These calculated values have been blurred a little, so none is exact.

For the metastable charge-state transition level (1-/2-) under the CBM of the $\mathrm{Sr_{Zr}}$-$\mathrm{Al_{Zr}}$ associate in monoclinic zirconia (remark: the host may rearrange around Al_Zr–Sr_Zr(-1)), approximate HSE yields 3.15 eV.
Within approximate HSE, the association energy (> 0 is attractive) for neutral pair from neutral constituents for Nb on Hf's site next to a vacancy of Hf in monoclinic HfO2 (P21/c) (remark: the host may rearrange around Nb_Hf–v_Hf(0); Nb_Hf–v_Hf can rearrange into a lower defect; the host may rearrange around v_Hf(0)) comes to about 2.40 eV.
Approximate r2SCAN+rVV10 with HSE06 band edges puts the CBO (SnS$_{2}$ relative to Mo$_{0.75}$W$_{0.25}$S$_{2}$) for the SnS$_{2}$/Mo$_{0.75}$W$_{0.25}$S$_{2}$ vdW heterojunction at about -0.42 eV.
According to approximate HSE, the association energy (> 0 is attractive) for neutral pair from neutral constituents for the $\mathrm{Te_{Si}}$-$\mathrm{Te_{Si}}$ associate in silicon equals 1.32 eV.
Approximate HSE predicts the interfacial segregation energy (Ge bulk reference) for substitutional C on Ge or Si sites at the Ge/Si$_{0.25}$Ge$_{0.75}$(001) interface (1.59 × 10¹⁴ atoms per square centimeter) (remark: the alloy is an ordered stand-in) to be about -0.2 eV.
